Surrogate-model predictions

With surrogate r2SCAN+rVV10, we obtain for P21/m Ir4Si5(001) on Cmc21 MoP2(010) an interfacial work of separation of 2.3 J/m2.
With surrogate r2SCAN+rVV10, we obtain for thorium(100) [Fm-3m] on a tin dioxide (100) [P4$_2$/mnm] substrate (remark: this method failed a lab check: work of separation) an interfacial work of separation of 4.96 J/m2.
Calculations on Fm-3m KF(100) on I-4 Cu2ZnGeTe4(001) with surrogate r2SCAN+rVV10 yield an interfacial work of separation of 0.41 J/m2.
With surrogate r2SCAN+rVV10, we obtain for Ti$_3$Ge(101) [I-4] on a Ta$_6$S(001) [C2/c] substrate an interfacial work of separation of 4.68 J/m2.
With surrogate r2SCAN+rVV10, we obtain for niobium digermanide (0001) [P6$_2$22] on a Li$_2$CeP$_2$(0001) [P-3m1] substrate (remark: this method failed a lab check: work of separation) an interfacial work of separation of 1.13 J/m2.
Calculations on PtCoO$_2$(0001) [R-3m] on a LuMg(110) [Pm-3m] substrate with surrogate r2SCAN+rVV10 yield an interfacial work of separation of 6.14 J/m2.
Calculations on lithium cobalt oxide (0001) [R-3m] on an aluminum fluoride (10-14) [R-3c] substrate with surrogate r2SCAN+rVV10 yield an interfacial work of separation of 0.93 J/m2.
With surrogate r2SCAN+rVV10, we obtain for niobium diantimonide (20-1) [C2/m] on a niobium(100) [Im-3m] substrate an interfacial work of separation of 2.87 J/m2.
Calculations on yttrium monosilicide (010) [Cmcm] on a gold(111) [Fm-3m] substrate with surrogate r2SCAN+rVV10 yield an interfacial work of separation of 2.53 J/m2.
With surrogate r2SCAN+rVV10, we obtain for beryllium(0001) [P6$_3$/mmc] on a silver chloride (100) [Fm-3m] substrate (remark: this method failed a lab check: work of separation) an interfacial work of separation of 1.12 J/m2.
With surrogate r2SCAN+rVV10, we obtain for Fd-3m ZrW2(110) on Pm-3m LaMg(110) an interfacial work of separation of 3.13 J/m2.
Calculations on gold(111)/sodium oxide (110) (antifluorite type) with surrogate r2SCAN+rVV10 (remark: this method failed a lab check: a work of adhesion's change between two substrates) yield an interfacial work of separation of 0.91 J/m2.
With surrogate r2SCAN+rVV10, we obtain for TaNi$_3$(100) [Pmmn] on a bismuth oxytelluride (101) [I4/mmm] substrate (remark: this method failed a lab check: work of separation) an interfacial work of separation of 2.13 J/m2.
With surrogate r2SCAN+rVV10, we obtain for copper dialuminide (101) [I4/mcm] on a V$_2$B$_3$(010) [Cmcm] substrate an interfacial work of separation of 3.93 J/m2.
Calculations on Fd-3m LuRh2(100) on Fm-3m CoSi2(110) with surrogate r2SCAN+rVV10 yield an interfacial work of separation of 3.67 J/m2.
With surrogate r2SCAN+rVV10, we obtain for dicalcium silicide (011) [Pnma] on a platinum(II) sulfide (112) [P4$_2$/mmc] substrate an interfacial work of separation of 2.58 J/m2.
With surrogate r2SCAN+rVV10, we obtain for SrHg(100) [Pm-3m] on a LaGa$_2$(10-11) [P6/mmm] substrate an interfacial work of separation of 1.66 J/m2.
With surrogate r2SCAN+rVV10, we obtain for indium monotelluride (100) [Fm-3m] on an YCuS$_2$(100) [Pnma] substrate (remark: this method failed a lab check: work of separation) an interfacial work of separation of 0.55 J/m2.
With surrogate r2SCAN+rVV10, we obtain for P63/mmc AuSn(0001) on P-3m1 MgCl2(0001) (remark: this method failed a lab check: work of separation) an interfacial work of separation of 0.17 J/m2.
With surrogate r2SCAN+rVV10, we obtain for I4/mmm NbGa3(101) on Im-3m Ir3Ge7(110) an interfacial work of separation of 2.66 J/m2.
Calculations on platinum(111) [Fm-3m] on a gallium nitride (111)B [F-43m] substrate with surrogate r2SCAN+rVV10 (remark: this method failed a lab check: work of separation) yield an interfacial work of separation of 2.53 J/m2.
Calculations on Im-3m Mo(100) on Pnnm Zr2Se(100) with surrogate r2SCAN+rVV10 yield an interfacial work of separation of 3.03 J/m2.
With surrogate r2SCAN+rVV10, we obtain for I4/mmm WSi2(001) on Fm-3m ScS(100) an interfacial work of separation of 1.87 J/m2.
With surrogate r2SCAN+rVV10, we obtain for P42/n Zr3Ge(100) on I41md NbAs(001) an interfacial work of separation of 3.79 J/m2.
Calculations on hafnium dihydride (101) [I4/mmm] on a silver(111) [Fm-3m] substrate with surrogate r2SCAN+rVV10 yield an interfacial work of separation of 1.92 J/m2.
With surrogate r2SCAN+rVV10, we obtain for P3221 CaIr2P2(10-10) on F-43m CdTe(110) an interfacial work of separation of 0.97 J/m2.
Calculations on P-3m1 SiTe2(01-11) on Fd-3m NdPt2(100) with surrogate r2SCAN+rVV10 yield an interfacial work of separation of 2.18 J/m2.
With surrogate r2SCAN+rVV10, we obtain for Ce(001) on MgTiO3(0001) (ilmenite structure) (remark: this method failed a lab check: a work of adhesion's change between two substrates) an interfacial work of separation of 1.63 J/m2.
Calculations on cadmium selenide (0001)A [P6$_3$mc] on a zinc telluride (111)B [F-43m] substrate with surrogate r2SCAN+rVV10 yield an interfacial work of separation of 1.3 J/m2.
Calculations on F-43m CdS(100) on Fm-3m SrF2(110) with surrogate r2SCAN+rVV10 yield an interfacial work of separation of 0.68 J/m2.
With surrogate r2SCAN+rVV10, we obtain for silver tetrafluoroaurate (100) [I4/mcm] on a calcium metaniobate (100) [Pbcn] substrate an interfacial work of separation of 0.85 J/m2.
With surrogate r2SCAN+rVV10, we obtain for vanadium(111) [Im-3m] on a HfMo$_2$(111) [Fd-3m] substrate an interfacial work of separation of 5.58 J/m2.